* cubic zirconia(110) with a Ga2AsP(100) [zincblende (110)] overlayer: ML-r2SCAN+rVV10 shortest distance across 1.9 Å
* Fddd RuGa2(001) on R-3m CuRhO2(10-11): ML-r2SCAN+rVV10 shortest distance across 2.0 Å
* magnesium fluoride (100) with a tantalum monoboride (010) overlayer: ML-r2SCAN+rVV10 shortest distance across 2.1 Å
* zirconium nitride (100) with a lutetium oxide (100) overlayer: ML-r2SCAN+rVV10 shortest distance across 2.0 Å
* RbErS2(10-11) with an yttrium dihydride (110) overlayer: ML-r2SCAN+rVV10 shortest distance across 2.5 Å
* Aem2 Bi2TeO5(100) on Pnma LaYO3(001): ML-r2SCAN+rVV10 shortest distance across 2.1 Å
* tantalum arsenide (001) with a zirconium trialuminide (101) overlayer: ML-r2SCAN+rVV10 shortest distance across 2.6 Å
* niobium pentoxide (001) with a xenon(110) overlayer: ML-r2SCAN+rVV10 shortest distance across 3.4 Å
* titanium dioxide (110) (P4_2/mnm) with a bismuth oxide (010) overlayer, fit 4: ML-r2SCAN+rVV10 shortest distance across 1.8 Å
* Fd-3m YPt2(110) on Fd-3m Bi2Ru2O7(110): ML-r2SCAN+rVV10 shortest distance across 2.0 Å
* zinc selenide (110) with a strontium pyroborate (001) overlayer: ML-r2SCAN+rVV10 shortest distance across 2.0 Å
* tantalum nitride (10-11) (P-62m) with a lanthanum bismuthide (100) overlayer: ML-r2SCAN+rVV10 shortest distance across 2.4 Å
* titanium carbide (100) with a zirconium carbide (100) overlayer: ML-r2SCAN+rVV10 shortest distance across 2.1 Å
* I4/mmm Cs2HgO2(001) on Fm-3m SnTe(110), fit 4: ML-r2SCAN+rVV10 shortest distance across 3.8 Å
* F-43m NbFeSb(110) on F-43m LiZnN(110): ML-r2SCAN+rVV10 shortest distance across 1.9 Å
* Immm Li2PdO2(001) on P-3m1 SnSe2(0001): ML-r2SCAN+rVV10 shortest distance across 2.7 Å